A fitted model's guesses for possibly hypothetical materials (not first-principles results)

[ML-HSE06 + SOC] In0.125Al0.8125Ga0.0625P/In0.375Ga0.625P on a (001) GaAs substrate (remark: this method failed a lab check): conduction band offset of In0.375Ga0.625P with respect to In0.125Al0.8125Ga0.0625P = 0.4 eV
[ML-HSE06 + SOC] AlAs0.375P0.375Sb0.25/GaSb on a (001) InP substrate (remark: this method failed a lab check): conduction band offset of GaSb with respect to AlAs0.375P0.375Sb0.25 = 0.4 eV
[ML-HSE06 + SOC] In0.375Al0.1875Ga0.4375N/In0.25Ga0.75N on a (0001) ZnO substrate (remark: this method failed a lab check): conduction band offset of In0.25Ga0.75N with respect to In0.375Al0.1875Ga0.4375N = 0.0 eV
[ML-HSE06 + SOC] Ge0.9375Sn0.0625/Si0.1875Ge0.8125 on Si(001) (remark: this method failed a lab check): conduction band offset of Si0.1875Ge0.8125 with respect to Ge0.9375Sn0.0625 = 0.0 eV
[ML-HSE06 + SOC] Al0.25Ga0.75As/In0.125Ga0.875As0.875P0.125 on AlP(001) (remark: this method failed a lab check): conduction band offset of In0.125Ga0.875As0.875P0.125 with respect to Al0.25Ga0.75As = -0.1 eV
[ML-HSE06 + SOC] Al0.9375Ga0.0625As0.5P0.5/AlAs on a (001) GaAs substrate (remark: this method failed a lab check): conduction band offset of AlAs with respect to Al0.9375Ga0.0625As0.5P0.5 = 0.2 eV
[ML-HSE06 + SOC] In0.5625Al0.25Ga0.1875As/MgS0.3125Se0.1875Te0.5 on a (001) InAs substrate (remark: this method failed a lab check): conduction band offset of MgS0.3125Se0.1875Te0.5 with respect to In0.5625Al0.25Ga0.1875As = 1.2 eV
[ML-HSE06 + SOC] InAs0.1875P0.8125/Hg0.625Cd0.375S on a (001) InP substrate (remark: this method failed a lab check): conduction band offset of Hg0.625Cd0.375S with respect to InAs0.1875P0.8125 = -0.7 eV
[ML-HSE06 + SOC] In0.25Al0.4375Ga0.3125N/Al0.625Ga0.375N on a (0001) AlN substrate (remark: this method failed a lab check): conduction band offset of Al0.625Ga0.375N with respect to In0.25Al0.4375Ga0.3125N = 1.1 eV
[ML-HSE06 + SOC] InAs/In0.25Al0.25Ga0.5As0.4375Sb0.5625 on AlP(001) (remark: this method failed a lab check): conduction band offset of In0.25Al0.25Ga0.5As0.4375Sb0.5625 with respect to InAs = 0.6 eV
[ML-HSE06 + SOC] In0.3125Al0.6875As0.5625P0.4375/InAs0.125P0.875 on a (001) GaAs substrate (remark: this method failed a lab check): conduction band offset of InAs0.125P0.875 with respect to In0.3125Al0.6875As0.5625P0.4375 = -0.4 eV
[ML-HSE06 + SOC] In0.8125Ga0.1875P/In0.4375Al0.5625As on a (110) InP substrate (remark: this method failed a lab check): conduction band offset of In0.4375Al0.5625As with respect to In0.8125Ga0.1875P = 0.3 eV